crystal & space group & theory & result \\
\hline
NiFeInO$_{4}$ & P2$_{1}$/m, no. 11 & ML-r2SCAN+U shifted to the HSE06 gap & photovoltaic efficiency limit of a 0.5 μm film from direct optical transitions 1 % \\
manganese monogermanide (MnGe) & P2$_{1}$3, no. 198 & ML-r²SCAN & magnitude of the spin polarization at the Fermi level 1 % \\